amorphous germanium-silicon-arsenic (23 at.% Ge, 5 at.% Si and 72 at.% As) by an ML model of a learned potential → density 4.59 g/cm³